These calculated values have been blurred a little, so none is exact.

Modelling P213 CoSi(100) on Fm-3m NbN(100) with approximate r²SCAN+rVV10, one finds that the work of separation is 2.61 J/m².
Property: work of separation; system: bilayer LiInI4O12; approximate r²SCAN+rVV10 value: 0.83 J/m².
The table lists the approximate r²SCAN+rVV10 work of separation for the TiN(001)–MnP-structured PdSi(111) interface as about 1.49 J/m².
The approximate r²SCAN+rVV10 data give the work of separation for a PbSb2O6(10-12) [P-31m]/GaP(100) [F-43m] junction as 1.79 J/m².
In this work, the work of separation for a BaTiO3(110) [P4mm]/ZnF2(100) [P4_2/mnm] junction at the approximate r²SCAN+rVV10 level is about 1.48 J/m².
The approximate r²SCAN+rVV10 value of the work of separation for a Ca3Ti2O7(100) [Cmc2_1]/CaGeN2(001) [I-42d] junction is 2.07 J/m².
For an Ir2P(110) [Fm-3m]/ZnS(110) [F-43m] junction (remark: this method failed a lab check: work of separation), we find the approximate r²SCAN+rVV10 work of separation to be 1.58 J/m².
System: P-43n Ag3PO4(100) on Fm-3m MgO(100); functional: approximate r²SCAN+rVV10; work of separation: about 1.19 J/m².
